All values below are estimates from a machine-learned model of what the named method would give, not calculations or measurements. Some random noise has been added.

For the relaxed adhesion energy (work per area to split the interface, minimized over which surface keeps the impurity) for an overlayer of Sn(100) on Sc-ended ScB2(0001) (aluminium diboride structure) with 9.0 N atoms per square nanometre at the buried interface (remark: this method has passed no lab check, and failed one on pairs that react), the estimated r2SCAN+rVV10 value is 2.0 J/m2.
The estimated r2SCAN+rVV10 result for the relaxed separation work of a layer of Sn(100) on a substrate of ZrN(110) (rock salt structure) with 7.9 atoms/nm² of F sandwiched between them (remark: this method has passed no lab check, and failed one on pairs that react) is 0.4 J/m².
The relaxed work of separation (cost per unit area of detaching the film, with the impurity on the more favourable face) obtained with estimated r2SCAN for the Nb(110)/wurtzite-type GaN(10-10) interface after the addition of 0.83 ML of Mg (remark: not checked against measurements) is about 1.6 J/m2.
Evaluating the impurity-modified work of separation for the Ca(111)/B-ended CuAl2-type W2B(001) stack with an amount of O equivalent to 0.44 ML between the layers (remark: this method has passed no lab check, and failed one on pairs that react) with estimated r2SCAN+rVV10 gives 1.7 J/m².
For a system consisting of TiSi-ended Ti5Si3(0001) (Mn5Si3 structure) covered first with S at an areal density of 5.2 nm^-2 and then with Cu(001) (remark: this method has passed no lab check, and failed one on pairs that react), the estimated r2SCAN+rVV10 separation energy per unit area (after relaxation, impurity kept on the side that minimizes the energy) is 1.87 J/m².
Note on the Mo(110)/Co-ended FeSi-type CoSi(111) stack with C at a coverage of 1/4 ML between the layers (remark: not checked against measurements): relaxed separation energy per unit area with estimated r2SCAN is 3.3 J/m2.
Our estimated r2SCAN estimate of the work of separation for Sn(100) on Co-ended FeSi-type CoSi(111) with 4.5 atoms of C per square nanometre where the two meet (remark: not checked against measurements) is about 1.1 J/m².
